Machine-learning estimates, not calculations

## Pm-3m NdHg(110) on P63/m Nb3Te4(10-10)
ML-estimated r2SCAN+rVV10 results
work of interfacial separation: 1.54 J/m2

## YB$_4$(100) grown on CaAgP(10$\bar{1}$0)
ML-estimated r2SCAN+rVV10 results
remark: this method failed a lab check: work of separation
work of interfacial separation: 3.31 J/m2